Estimated by a model fitted to DFT

* HfO$_{2}$ (space group Pca2$_{1}$), Fe–N defect pair (FeHf–NO): ML-estimated HSE06 binding energy (positive if they attract) (Fe_Hf(0) + N_O(+3) → Fe_Hf–N_O(+3)) 1.77 eV
* SiC (space group F-43m), Lu migration by the interstitial mechanism, 3C, charge +1: estimated HSE06 migration barrier 1.96 eV